Surrogate-model predictions

When a Fm-3m Ag (100)/F-43m HoAuSn (110) junction is calculated with ML-predicted r2SCAN+rVV10 (remark: this method failed a lab check: work of separation), the work of separation (WoS) is 1.9 J/m^2.
We ran ML-predicted r2SCAN+rVV10 on an I4_1/a BaMoO4 (001)/P-3m1 Pr2O3 (0001) junction and found that its work of separation (WoS) is 0.9 J/m^2.
We ran ML-predicted r2SCAN+rVV10 on a P6/mmm YSi2 (10-10)/Pm-3m HoTl (110) junction and found that its work of separation (WoS) is 1.9 J/m^2.
We ran ML-predicted r2SCAN+rVV10 on Cmce KO(110) on Pnma Sb2Se3(100) and found that its work of separation (WoS) is 0.5 J/m^2.
We ran ML-predicted r2SCAN+rVV10 on Cmce Bi2TeO6(010) on Cmcm InPO4(011) and found that its work of separation (WoS) is 1.2 J/m^2.
When a Fm-3m Cu (110)/P4/nmm SrHBr (001) junction is calculated with ML-predicted r2SCAN+rVV10 (remark: this method failed a lab check: work of separation), the work of separation (WoS) is 0.4 J/m^2.
When a Pm-3m YbHg (100)/P4/nmm SmSF (001) junction is calculated with ML-predicted r2SCAN+rVV10 (remark: this method failed a lab check: work of separation), the work of separation (WoS) is 1.8 J/m^2.
When a R-3 MgPdF6 (0001)/R-3c InF3 (0001) junction is calculated with ML-predicted r2SCAN+rVV10, the work of separation (WoS) is 0.8 J/m^2.
We ran ML-predicted r2SCAN+rVV10 on Fm-3m Rh(100) on Fd-3m LaRu2(110) and found that its work of separation (WoS) is 4.7 J/m^2.
When Fddd TiSi2(001) on P4/mmm MnPt(001) is calculated with ML-predicted r2SCAN+rVV10, the work of separation (WoS) is 3.6 J/m^2.
When a Fm-3m ZrN (100)/Pmn2_1 Cu3AsS4 (010) junction is calculated with ML-predicted r2SCAN+rVV10 (remark: this method failed a lab check: work of separation), the work of separation (WoS) is 2 J/m^2.
When Ag (001) on top of MoB (112) (α-MoB structure) is calculated with ML-predicted r2SCAN+rVV10 (remark: this method has passed no lab check, and failed one on pairs that react), the interfacial cleavage energy is 2.3 J/m^2.
We ran ML-predicted r2SCAN+rVV10 on a Pm-3m TaIr3 (100)/P4/nmm BiOI (001) junction (remark: this method failed a lab check: work of separation) and found that its work of separation (WoS) is 1.1 J/m^2.
We ran ML-predicted r2SCAN+rVV10 on Pnma FeB(210) on Fdd2 Au2O3(110) (remark: this method failed a lab check: work of separation) and found that its work of separation (WoS) is 4 J/m^2.
We ran ML-predicted r2SCAN+rVV10 on I4/mcm W5Si3(110) on C2/c LaNbO4(110) (remark: this method failed a lab check: work of separation) and found that its work of separation (WoS) is 1.5 J/m^2.
We ran ML-predicted r2SCAN+rVV10 on a Pnma IrGe (011)/Fm-3m SrO (100) junction (remark: this method failed a lab check: work of separation) and found that its work of separation (WoS) is 1.3 J/m^2.
When a P4/mmm CuAu (110)/P6_3/mmc NiSb (10-10) junction is calculated with ML-predicted r2SCAN+rVV10, the work of separation (WoS) is 1.8 J/m^2.
We ran ML-predicted r2SCAN+rVV10 on Pm-3m YbHg(110) on I-42d CuInSe2(101) (remark: this method failed a lab check: work of separation) and found that its work of separation (WoS) is 1.8 J/m^2.
When a P6/mmm YGa2 (0001)/P6_3mc MoN (11-20) junction is calculated with ML-predicted r2SCAN+rVV10, the work of separation (WoS) is 3.1 J/m^2.
We ran ML-predicted r2SCAN+rVV10 on Ni(001) on Bi2O3(−101) (bismite structure) (remark: this method failed a lab check: a work of adhesion's change between two substrates) and found that its interfacial cleavage energy is 1.4 J/m^2.
When an I4/mmm HfH2 (101)/Pnma Ni2Si (100) junction is calculated with ML-predicted r2SCAN+rVV10, the work of separation (WoS) is 3.2 J/m^2.
When a Pnma SrRuO3 (010)/Fm-3m Pt (110) junction is calculated with ML-predicted r2SCAN+rVV10, the work of separation (WoS) is 2.5 J/m^2.
When Pm-3m MgAg(100) on Immm LiC(101) is calculated with ML-predicted r2SCAN+rVV10 (remark: this method failed a lab check: work of separation), the work of separation (WoS) is 0.9 J/m^2.
We ran ML-predicted r2SCAN+rVV10 on P63/mmc Ti(0001) on Fm-3m TbN(100) (remark: this method failed a lab check: work of separation) and found that its work of separation (WoS) is 3.3 J/m^2.